A fitted model's guesses for materials that may not exist (not calculations):

When tetragonal Pd₂IrSc in I4/mmm is calculated with ML-r2SCAN meta-GGA, the formation energy is -0.7 eV/atom.